Rough figures, taken from calculations and perturbed at random

## 4H-SiC, one F atom in place of a host C atom with a single Ti atom replacing Si as its nearest neighbour
approximate HSE06 results
binding energy associated with F_C(0) + Ti_Si(-1) → F_C–Ti_Si(-1): 2.32 eV

## rock-salt MgO, F_O-Ti_Mg complex
approximate HSE06 results
binding energy of the complex formed via F_O(+1) + Ti_Mg(0) → F_O–Ti_Mg(+1): -0.02 eV

## alpha-Al2O3 (R-3c), nearest-neighbour configuration of the F-on-O substitution and substitutional Cl on the O site
approximate HSE06 results
neutral complex dissociation energy: 2.27 eV

## HfZrO4 (Pc), substitutional N on the O sublattice paired with N replacing an O atom, an ordered alloy
approximate HSE06 results
remark: N_O–N_O(+4) may not be converged
stabilization energy of the pair in N_O(+2) + N_O(+2) → N_O–N_O(+4): 2.73 eV

## bixbyite In2O3 (Ia-3), Zn on In's site next to Zr on In's site
approximate HSE06 results
defect-pair binding energy for Zn_In(-1) + Zr_In(+1) → Zn_In–Zr_In(0): 0.48 eV

## hexagonal La2O3 (P-3m1), complex of N at an O site and a La vacancy
approximate HSE06 results
binding energy when E_F lies at the conduction band's bottom: -0.57 eV

## m-HfO2, one Ti atom in place of a host Hf atom as a nearest neighbour of a single N atom replacing O
approximate HSE06 results
binding energy of the -3 complex: -0.6 eV

## m-ZrO2, Sc_Zr-H_i complex
approximate HSE06 results
binding energy with the Fermi level at the conduction band's bottom: -0.09 eV

## cubic InP (F-43m), P on In's site next to Zn on In's site
approximate HSE06 results
binding energy (positive if they attract) (P_In(+2) + Zn_In(-1) → P_In–Zn_In(+1)): 0.8 eV

## diamond cubic Si (Fd-3m), complex of Au replacing a Si atom and substitutional Sb on the Si sublattice
approximate HSE06 results
defect-pair binding energy for Au_Si(-1) + Sb_Si(+1) + e⁻ → Au_Si–Sb_Si(-1): 0.9 eV

## InGaZnO4 (P2/m), O monovacancy and Ga occupying one Zn site side by side, an ordered alloy
approximate HSE06 results
binding energy for Ga_Zn(+1) + v_O(0) → Ga_Zn–v_O(+1): -0.26 eV

## germanium, single S atom replacing Ge and a single In atom replacing Ge on neighbouring sites
approximate HSE06 results
remark: a level of In_Ge–S_Ge(-1) may be missing
equilibrium binding energy at the conduction band's bottom: 0.64 eV

## zircon (ZrSiO4), H atom at an interstitial site beside a H atom at an interstitial site
approximate HSE06 results
binding energy in the neutral charge state: 3.79 eV

## zinc-blende GaAs, nearest-neighbor pair of an O atom occupying an As site and an In_Ga substitution
approximate HSE06 results
remark: the host may rearrange around O_As(-1)
binding energy (positive if they attract) (In_Ga(0) + O_As(-1) → In_Ga–O_As(-1)): 0.65 eV

## wurtzite AlN, substitutional Hf on the Al site directly beside Y at a site normally held by Al
approximate HSE06 results
binding energy for E_F pinned at mid-gap: -0.17 eV

## zinc-blende CdTe (F-43m), Na on Cd's site next to a vacancy of Cd
approximate HSE06 results
energy released by the reaction Na_Cd(-1) + v_Cd(0) → Na_Cd–v_Cd(-1): 0.48 eV

## cubic diamond (C), B on C's site next to a vacancy of C
approximate HSE06 results
remark: B_C–v_C(-3) may not be converged
binding energy of the -3 complex: -0.37 eV

## cubic Sc2O3, Mg substituting for Sc adjacent to an interstitial H atom
approximate HSE06 results
reaction energy gain for Mg_Sc(-1) + H_i(-1) → Mg_Sc–H_i(-2): -0.25 eV

## wurtzite ZnO (P63mc), nearest-neighbor pair of Sn substituting for Zn and In on the Zn site
approximate HSE06 results
E_B (neutral): 0.41 eV

## β-Ga2O3, F in place of one O atom paired with a Zr atom occupying a Ga site
approximate HSE06 results
binding energy of the neutral pair: -0.67 eV

## alpha-quartz SiO2, Ga on Si's site next to interstitial K
approximate HSE06 results
binding energy in the neutral charge state: 7.71 eV

## hexagonal GaN, beryllium at a gallium site next to substitutional sulfur on the nitrogen sublattice
approximate HSE06 results
binding energy with the Fermi level at the valence band's top: 1.36 eV

## zinc-blende GaP (F-43m), missing phosphorus atom beside oxygen at a phosphorus site
approximate HSE06 results
remark: O_P–v_P(-1) can rearrange into a lower defect; the host may rearrange around O_P–v_P(-1); O_P–v_P can rearrange into a lower defect; v_P can rearrange into a lower defect
pair binding energy (O_P(0) + v_P(-1) → O_P–v_P(-1)): 1.21 eV

## zinc-blende ZnS, nearest-neighbor pair of interstitial hydrogen and a zinc vacancy
approximate HSE06 results
binding energy (positive if they attract) (between neutral defects): 3.47 eV

## β-Si3N4, C on N's site next to Si on N's site
approximate HSE06 results
remark: the host may rearrange around C_N–Si_N(+4); C_N–Si_N(+4) may not be converged
energy gain upon C_N(+1) + Si_N(+2) + h⁺ → C_N–Si_N(+4): 0.83 eV

## tungstenite (WS2) (P63/mmc), N_S substitution paired with a missing S atom
approximate HSE06 results
binding energy (positive if they attract) (N_S(0) + v_S(0) + h⁺ → N_S–v_S(+1)): 0.6 eV